Estimated by a model fitted to DFT

| formula | theory | ideal work of separation [J/m²] |
|---|---|---|
| RbO(011) with a monoclinic HfO2(11-1) overlayer | surrogate r²SCAN+rVV10 | 0.36 |